Machine-learning estimates, not calculations

When R-3m Y2C(10-14) on P63mc AlN(11-20) is calculated with surrogate r2SCAN+rVV10 (remark: this method failed a lab check: work of separation), the work of separation is 3.1 J/m². When the I4/mmm TaNi2(110)/Fm-3m K2O(111) interface is calculated with surrogate r2SCAN+rVV10 (remark: this method failed a lab check: work of separation), the work of separation is 1.7 J/m². We ran surrogate r2SCAN+rVV10 on the Fm-3m LaMg3(100)/Cmcm Gd3NbO7(010) interface (remark: this method failed a lab check: work of separation) and found that its work of separation is 1.5 J/m². When AgMg(110) on MgTiO3(0001) (ilmenite structure) is calculated with surrogate r2SCAN+rVV10 (remark: this method failed a lab check: a work of adhesion's change between two substrates), the work of separation is 1.1 J/m². When I4/mmm OsAl2(001) on Pnma ThSe2(100) is calculated with surrogate r2SCAN+rVV10, the work of separation is 1 J/m². We ran surrogate r2SCAN+rVV10 on P-3m1 SiTe2(0001) on P4/mmm FePt(100) and found that its work of separation is 2.2 J/m². When the P-4m2 Si3Ge(112) [diamond structure (110)]/Pnma Ca3SiO(100) interface is calculated with surrogate r2SCAN+rVV10, the work of separation is 1.7 J/m². We ran surrogate r2SCAN+rVV10 on the MoSi2(001)/Cr(110) interface (remark: this method has passed no lab check, and failed one on pairs that react) and found that its work of separation is 4 J/m². When Sc(0001) on Ta-ended TaB2(0001) (aluminium diboride structure) is calculated with surrogate r2SCAN+rVV10 (remark: this method has passed no lab check, and failed one on pairs that react), the work of separation is 3.7 J/m². When Pm-3m YPd3(111) on Fm-3m Au(110) is calculated with surrogate r2SCAN+rVV10, the work of separation is 2.8 J/m². When the β-gallia-structured Al2O3(100)/Ga(010) interface is calculated with surrogate r2SCAN+rVV10 (remark: this method failed a lab check: a work of adhesion's change between two substrates), the work of separation is 0.3 J/m². When P6422 TaSi2(10-10) on I4/mmm Pt2Si(100) is calculated with surrogate r2SCAN+rVV10, the work of separation is 3.2 J/m².